Estimated by a model fitted to DFT

{"formula": "bixbyite In2O3", "case": "Li on In's site next to Sc on In's site", "xc": "surrogate HSE06", "remark": "shallow levels aren't counted", "ε(+2/+1) referenced to the valence band edge [eV]": 0.35}
{"formula": "monoclinic HfO2", "case": "nitrogen atom occupying an oxygen site paired with a nitrogen atom at an interstitial site", "xc": "ML-estimated HSE06", "remark": "shallow levels aren't counted", "ε(+4/+2) above the valence band maximum [eV]": 1.02}
{"formula": "zincite (ZnO)", "case": "interstitial C atom next to one Sr atom in place of a host Zn atom", "xc": "estimated HSE06", "remark": "shallow levels aren't counted", "ε(+2/+1) − E_V [eV]": 1.07}
{"formula": "wurtzite GaN", "sg": "P63mc", "case": "1NN complex of the Ge-on-Ga substitution with a single Ti atom replacing Ga", "xc": "surrogate HSE06", "remark": "shallow levels aren't counted", "+2/+1 ionization level above the VBM [eV]": 2.37}
{"formula": "hexagonal La2O3", "case": "F_O substitution next to a Sr atom occupying a La site", "xc": "ML-predicted HSE06", "remark": "shallow levels aren't counted", "0/-2 level relative to the VBM [eV]": 5.11}
{"formula": "HfSiO4", "sg": "I41/amd", "case": "Sr_Hf-N_i complex", "xc": "ML-HSE06", "remark": "shallow levels aren't counted", "+2/+1 level relative to the VBM [eV]": 0.19}
{"formula": "fluorite CaF2", "case": "substitutional Si on the Ca site in the first coordination shell of a vacant F site", "xc": "ML-estimated HSE06", "remark": "shallow levels aren't counted", "transition level above valence band (-2/-3) [eV]": 8.9}
{"formula": "3C-SiC", "sg": "F-43m", "case": "1NN complex of N at an interstitial site with the Cr_Si substitutional defect", "xc": "estimated HSE06", "remark": "shallow levels aren't counted", "transition level for +1/0 relative to the VBM [eV]": 0.98}
{"formula": "monoclinic ZrO2", "sg": "P21/c", "case": "substitutional Ti on the Zr site immediately neighbouring the Mn_i defect", "xc": "ML-HSE06", "remark": "shallow levels aren't counted", "transition level for +5/+4 relative to the VBM [eV]": 0.13}
{"formula": "ZB GaAs", "case": "Mg_Ga-P_Ga pair", "xc": "ML-estimated HSE06", "remark": "shallow levels aren't counted", "position of the 0/-1 level above the VBM [eV]": 1.1}
{"formula": "HfZrO4", "sg": "Pc", "case": "Fe_i interstitial beside a cobalt interstitial, an ordered alloy", "xc": "ML-HSE06", "remark": "shallow levels aren't counted", "transition level above valence band (+1/0) [eV]": 4.22}
{"formula": "romarchite (SnO)", "case": "N on O's site next to Si on Sn's site", "xc": "ML-HSE06", "remark": "shallow levels aren't counted", "+1/0 charge-state transition energy above the VBM [eV]": 0.2}
{"formula": "beta-Ga2O3", "case": "gallium replacing an oxygen atom beside aluminum substituting for gallium", "xc": "ML-estimated HSE06", "remark": "shallow levels aren't counted", "position of the +3/+1 level above the VBM [eV]": 2.58}
{"formula": "quartz-type GeO2", "case": "Mg_Ge-Li_i complex", "xc": "estimated HSE06", "remark": "shallow levels aren't counted", "ε(0/-1) referenced to the valence band edge [eV]": 2.09}
{"formula": "cubic BN", "case": "Ca substituting for B next to a Li atom occupying a B site", "xc": "ML-estimated HSE06", "remark": "shallow levels aren't counted", "transition level above valence band (+1/0) [eV]": 0.75}
{"formula": "diamond cubic Si", "sg": "Fd-3m", "case": "interstitial Fe beside N on the Si site", "xc": "ML-HSE06", "remark": "shallow levels aren't counted", "transition level above valence band (+1/0) [eV]": 0.44}
{"formula": "wurtzite AlN", "case": "Hf_Al-Mn_Al complex", "xc": "ML-predicted HSE06", "remark": "shallow levels aren't counted", "thermodynamic 0/-1 level above the valence band [eV]": 5.14}
{"formula": "InGaZnO4", "sg": "P2/m", "case": "Sn at a site normally held by In directly beside the Be-on-In substitution, an ordered alloy", "xc": "ML-predicted HSE06", "remark": "shallow levels aren't counted", "thermodynamic +1/0 level above the valence band [eV]": 0.45}
{"formula": "diamond (C)", "case": "Ca_C substitution paired with a manganese atom at an interstitial site", "xc": "ML-HSE06", "remark": "shallow levels aren't counted", "location of ε(+1/0) above the valence band edge [eV]": 2.33}
{"formula": "α-Al2O3", "case": "complex of Cu substituting for Al and N substituting for O", "xc": "ML-predicted HSE06", "remark": "shallow levels aren't counted", "location of ε(+2/+1) above the valence band edge [eV]": 1.75}
{"formula": "α-quartz SiO2", "case": "Li on Si's site next to interstitial H", "xc": "estimated HSE06", "remark": "shallow levels aren't counted", "0/-1 thermodynamic level (from VBM) [eV]": 2.58}
{"formula": "cassiterite (SnO2)", "case": "C replacing an O atom next to La replacing a Sn atom", "xc": "ML-predicted HSE06", "remark": "shallow levels aren't counted", "position of the +5/+3 level above the VBM [eV]": 1.73}
{"formula": "cubic Y2O3", "sg": "Ia-3", "case": "interstitial Na next to the Ni_i defect", "xc": "ML-predicted HSE06", "remark": "shallow levels aren't counted", "ε(+1/0) − E_V [eV]": 5.04}
{"formula": "molybdenite (MoS2)", "sg": "P63/mmc", "case": "single Cl atom replacing S directly beside Ca on the Mo sublattice", "xc": "ML-predicted HSE06", "remark": "shallow levels aren't counted", "location of ε(0/-1) above the valence band edge [eV]": 0.24}